compound	space group	method	C33 [GPa]
BiLa10Ca21O30	C2/m	ML-r2SCAN meta-GGA	191
Cu2YSb2O4Se2	I4/mmm	ML-r²SCAN+rVV10	90
RhNi2Nb2	P4/mbm	ML-r2SCAN meta-GGA	351
MoSi	I4_1/amd	ML-r2SCAN meta-GGA	467